A machine-learned model estimated all of the following values to approximate the stated functional; they are not calculations or measurements. Some random noise has been added.

In ML-predicted r2SCAN, the interface segregation energy (lowest-energy interface site minus semiconductor bulk site) associated with a single Ge atom replacing Si located at the Si(111)/W5Si3 boundary (remark: an idealized interface) is -0.02 eV.
If you need the dopant segregation energy for Cr on Si(111) with a single Fe interstitial at the interface (remark: an idealized interface), ML-predicted r2SCAN gives -3.28 eV.
For reference, the ML-predicted r2SCAN segregation energy per dopant atom for the HfGe2 (C49)/Si(001) interface with substitutional Sn (remark: an idealized interface) is about -0.16 eV.
The value we adopt for the ML-predicted r2SCAN segregation energy per atom (most stable interface position minus a position inside the semiconductor) of substitutional In at the Pt2Ge/Si(111) interface (remark: an idealized interface) is about -1.4 eV.
In the ML-predicted r2SCAN description of substitutional Te on the Ge site at the buried interface of amorphous Lu0.8Nb0.2O1.7-covered Ge(001) (remark: an idealized interface; a learned potential made the glass), the bulk-to-interface transfer energy (dopant energy at the best interface site minus that in the semiconductor) is -0.87 eV.
According to ML-predicted r2SCAN, the segregation energy (dopant energy at the best interface site minus that inside the semiconductor) for substitutional Ga located at the Ge(110)/ScSi boundary (remark: an idealized interface) equals about -0.6 eV.
ML-predicted r2SCAN predicts the interfacial dopant segregation energy for a single Ti interstitial where Ni3Ge meets Si(001) (remark: an idealized interface) to be -1.6 eV.
In the case of the B_i defect at the amorphous Al0.6Si0.4O1.7/Si(001) interface (remark: an idealized interface; a learned potential made the glass), the best-site segregation energy from ML-predicted r2SCAN is -2.0 eV.
Evaluating the bulk-to-interface transfer energy (dopant energy at the best interface site minus that in the semiconductor) for Ru (hcp) on Si(111) with interstitial Ti at the interface (remark: an idealized interface) with ML-predicted r2SCAN gives -2.93 eV.
Within the ML-predicted r2SCAN approximation, the best-site segregation energy for the Sc_i defect at an interface site in the NiSi2 (fluorite type)/Si(110) stack (remark: an idealized interface) takes the value -1.6 eV.
Our ML-predicted r2SCAN estimate of the segregation energy (best interface site versus semiconductor bulk, negative values favour pile-up) for one Al atom in an interstitial position at the boundary between Si(001) and a film of Cr3Si (remark: an idealized interface) is -2.29 eV.
System: interstitial Cu at the plane of contact between ZrSi2 (C49) and SiGe(110) (remark: an idealized interface); functional: ML-predicted r2SCAN; best-site segregation energy: about -2.19 eV.
In ML-predicted r2SCAN, the interface segregation energy (lowest-energy interface site minus semiconductor bulk site) associated with the Ta_i defect at an interface site in the Ta/Ge(110) stack (remark: an idealized interface) is -4.7 eV.
Using ML-predicted r2SCAN, we find that the interfacial segregation energy for the Pt3Si (cementite type)/SiGe(001) interface with substitutional N on the Si site (remark: an idealized interface) is about -1.54 eV.
The short answer is that the ML-predicted r2SCAN segregation energy per atom (most stable interface position minus a position inside the semiconductor) for a single Mg atom replacing Ge at the interface of Ni2Si on Ge(111) (remark: an idealized interface) is -2.5 eV.
